Surrogate-model predictions

{"compound": "NiAl (111) [Pm-3m] with a V (111) [Im-3m] overlayer", "method": "ML-predicted r2SCAN+rVV10", "work of separation per unit area [J m⁻²]": 6.16}
{"compound": "P4/mmm FePt(100) on Fm-3m VH2(111)", "method": "ML-predicted r2SCAN+rVV10", "work of separation per unit area [J m⁻²]": 3.66}
{"compound": "CrBr3 (0001) [R-3] with an YNi2 (111) [Fd-3m] overlayer", "method": "ML-predicted r2SCAN+rVV10", "remark": "this method failed a lab check: work of separation", "work of separation per unit area [J m⁻²]": 0.97}
{"compound": "I-42d AgAlSe2(101) on Pca21 PtGeSe(010)", "method": "ML-predicted r2SCAN+rVV10", "work of separation per unit area [J m⁻²]": 0.63}
{"compound": "Sc2C (0001) [P-3m1] with a Hf (0001) [P6_3/mmc] overlayer", "method": "ML-predicted r2SCAN+rVV10", "work of separation per unit area [J m⁻²]": 3.15}
{"compound": "WN (0001) [P-6m2] with a BaAg2 (121) [Imma] overlayer", "method": "ML-predicted r2SCAN+rVV10", "work of separation per unit area [J m⁻²]": 2.79}
{"compound": "TaB (001) [Cmcm] with a ZrS (001) [P4/nmm] overlayer", "method": "ML-predicted r2SCAN+rVV10", "work of separation per unit area [J m⁻²]": 2.05}
{"compound": "DyCl3 (001) [Cmcm] with a ZrSi2 (021) [Cmcm] overlayer", "method": "ML-predicted r2SCAN+rVV10", "remark": "this method failed a lab check: work of separation", "work of separation per unit area [J m⁻²]": 0.34}